Q: What does ML-r2SCAN give for LiCu2 in Immm, no. 71?
A: The plasma frequency is 7.50 eV.

Q: What does ML-RPBE give for a (001)-oriented surface of YTa4S8 in Cmce, no. 64?
A: The adsorption energy of H by RPBE is -0.27 eV.

Task: estimate the ML-r2SCAN+U result for Sr3Rb2O6 in R-3c, no. 167 (T = 300 K).
Answer: isotopically pure lattice thermal conductivity 2.14 W/(m K)

Q: What does ML-r2SCAN+rVV10 with HSE06 band edges give for 1L zirconium triselenide contacted by zirconium ditelluride (remark: this method failed a lab check)?
A: The electron barrier is 0.45 eV.

Q: What does ML-r2SCAN+rVV10 give for CuAu(101) bonded to rhodium silicide (110) (remark: this method failed a lab check)?
A: The work of separation is 2.52 J/m².

Task: estimate the ML-r2SCAN result for PtAgAu2 in Cm.
Answer: estimated band gap 0.00 eV

Task: estimate the ML-r2SCAN result for a (10-1)-oriented surface of Al15Sn8NbSe32 in P1, no. 1.
Answer: surface energy 0.27 J/m²

Task: estimate the ML-r2SCAN with HSE06 band edges result for the Y2In/InAlAs2(001) metal-semiconductor junction (remark: this method failed a lab check).
Answer: electron barrier 0.14 eV

Q: What does ML-r2SCAN+rVV10 give for non-crystalline Ge0.11Te0.74Se0.15 (remark: a learned potential made the glass)?
A: The Young's modulus is 18.2 GPa.

Task: estimate the ML-r2SCAN+rVV10 result for non-crystalline In0.17As0.24Se0.53S0.06 (remark: a learned potential made the glass).
Answer: formation energy -0.26 eV/atom

Task: estimate the ML-r2SCAN result for the pentatitanium trisilicide/H-terminated diamond(110) metal-semiconductor junction.
Answer: interface energy 1.22 J/m²

Q: What does an ML model of a dielectric-dependent hybrid with spin–orbit coupling give for PbHfO3/KTaO3 on SmScO3(001) (remark: this method failed a lab check)?
A: The hole barrier from the first layer into the second is 0.94 eV.

Task: estimate the ML-r2SCAN result for a-Co0.86Ag0.14 (remark: a learned potential made the glass).
Answer: density 9.09 g/cm³

Task: estimate the ML-r2SCAN result for BaZn2(PO4)2 in P2_1/c, no. 14.
Answer: electronic permittivity 2.64

Q: What does ML-r2SCAN give for Rh3Mg7 in Im-3m?
A: The shear modulus is 34.9 GPa.

Task: estimate the ML-r2SCAN result for Ba2CuInS4 in Pna2_1, no. 33 (temperature: 300).
Answer: mean lattice thermal conductivity with one isotope of each element at 300 K by the Boltzmann equation in r2SCAN 0.79 W/(m K)

Task: estimate the ML-r2SCAN result for a (001)-oriented surface of ScZr2As in I4/mmm, no. 139.
Answer: work function 2.95 eV

Q: What does ML-r2SCAN with HSE06 band edges give for the Ni2Ga3/InGaP2(110) metal-semiconductor junction (remark: this method failed a lab check)?
A: The electron barrier is 0.85 eV.

Task: estimate the ML-r2SCAN result for Ta9PdAg2 in P4/mmm, no. 123.
Answer: estimated band gap 0.00 eV

Q: What does ML-r2SCAN+rVV10 with HSE06 band edges give for interstitial Sm in SmOCl in P4/nmm (in the growth that favours it most) (remark: further charges may be stable)?
A: The formation energy with Fermi level in mid gap is 3.37 eV.

Task: estimate the ML-r2SCAN with HSE06 band edges result for NiBi2 on Ge(001) (remark: this method failed a lab check).
Answer: electron barrier 0.62 eV

Task: estimate the ML-r2SCAN result for the NbPtSi/β-Ga2O3(001) metal-semiconductor junction.
Answer: interface energy 1.17 J/m²

Q: What does ML-r2SCAN give for Cs2Cr2(S4O10)(SO3)2 in P-1, no. 2 (remark: without LO-TO splitting)?
A: The highest zone-center phonon frequency is 1157 cm⁻¹.

Task: estimate the ML-r2SCAN+rVV10 result for 1L antimonene contacted by iridium(100).
Answer: unrelaxed work of separation 2.55 J/m²